Estimates, from a fitted model

# ML-estimated melting point T_m [K]; ML-estimated volume per atom [Å³]; ML-estimated Debye θ [K]; ML-estimated modulus of compression [GPa]; ML-estimated thermal conductivity [W/m·K]
CBr3, 274 28.8 126 8.5 1.53
TmSbO4, 2025 12.36 423 166 5.5
EuSn, 1453 31.5 196 39.1 8.3
Cs0.9K0.1Tl0.89Cl3, 668 33.2 134 16.6 0.463
orthorhombic Er2Pd3Ge5 (Ibam), 1329 17.79 279 119 9.7
Fm-3m Cs2KSb, 857 44.2 123 14.1 0.52
Sr5TlAs3O12F2, 1630 15.41 335 72 1.22
NdSe6, 845 26.8 177 27.3 2.00
Nd2W5O15, 1793 12.88 372 140 4.05
ZnCuAs, 1066 15.87 250 81 8.4
Na5Cu6Bi3F26, 954 12.67 326 53 1.33
SbSeCl, 664 26.8 165 25.5 1.10
CaRu2F6, 1180 13.13 320 76 2.42
cubic Al5Pt (F-43m), 1293 16.48 409 119 24.0
Si8Mo3, 2012 13.56 732 193 20.9
ZrTl4O4, 967 20.1 152 29.4 1.05